formula; space group; theory; N(E_F) [per eV per atom]
MgPt4Zn; F-43m, #216; ML-DFT (r2SCAN); 0.520
Zn4CuAu3; R-3m, #166; ML-DFT (r2SCAN); 0.235